{"formula": "K2WO4", "sg": "C2", "xc": "ML-r2SCANh", "remark": "without LO-TO splitting", "ω_max(Γ) [cm^-1]": 944}
{"formula": "Li₄Sc₂PF₁₃", "sg": "P2₁, no. 4", "xc": "ML-r2SCAN meta-GGA", "effective mass of holes [m_0]": 18.9}
{"formula": "Fe(110) on CaSnO3(001) (orthorhombic perovskite structure)", "xc": "ML-r2SCAN+rVV10 with HSE06 band edges", "n-type SBH [eV]": 0.33}
{"formula": "SrCa₄SnPb₂Se₆S₂", "sg": "Pcc2, no. 27", "case": "Va_S, in the growth that favours it most", "xc": "ML-r2SCAN+rVV10 with HSE06 band edges", "remark": "further charges may be stable", "formation energy (EF = Eg/2) [eV]": 1.87}
{"formula": "Rb₂Mg(SeO₃)₂", "sg": "R-3m, no. 166", "case": "at 300 K", "xc": "ML-r2SCAN meta-GGA", "lattice thermal conductivity without isotope scattering [W m⁻¹ K⁻¹]": 2.37}
{"formula": "amorphous Ti65Si35 oxide", "xc": "an ML model of a learned potential", "dens. [g/cc]": 3.34}
{"formula": "(2-1-13) Cr₁₅Ni₃Sn₅Rh₂ surface", "sg": "P31m, no. 157", "xc": "ML-RPBE", "RPBE adsorption energy of C [eV]": 1.38}
{"formula": "amorphous 51MgO–38SiO₂–11TiO₂ (mol%)", "xc": "ML-r2SCAN+rVV10", "remark": "a learned potential made the glass", "dens. [g/cc]": 2.94}
{"formula": "Na₂Fe(SO₄)₂", "sg": "P2₁/c, no. 14", "xc": "ML-r2SCAN+U and HSE06", "static k value": 6.52}
{"formula": "Ba₂MnSe₃", "sg": "Cmcm, no. 63", "xc": "ML-r2SCAN meta-GGA", "average LTC at 300 K excluding isotope scattering, from r2SCAN Boltzmann transport calculations [W m⁻¹ K⁻¹]": 1.38}
{"formula": "Y8AgIn7Se24", "sg": "P-1", "case": "(210) surface", "xc": "ML-r2SCAN meta-GGA", "surface energy [J m⁻²]": 0.42}
{"formula": "Cs₂CoGa₁₀", "sg": "I4/mmm, no. 139", "xc": "ML-r2SCAN meta-GGA", "predicted band gap [eV]": 0.00}